Values estimated by a neural network for known or invented materials (not first-principles results)

1. MgF2(101) [P4_2/mnm]/HgCdTe2(100) [P-4m2] [zincblende (110)]: ML-r2SCAN+rVV10 (remark: this method failed a lab check) interface separation energy 0.3 J m⁻²